Estimated by a model fitted to DFT

Within estimated HSE06, Ta on Al's site next to a vacancy of O in sapphire (Al2O3) (remark: shallow levels aren't counted) is found to have a CBM-referenced depth of ε(+2/+1) of 3.8 eV.